Task: estimate the ML-r²SCAN result for amorphous Al37Y35As28 oxynitride with 29% N (remark: a learned potential made the glass).
Answer: formation energy -2.53 eV/atom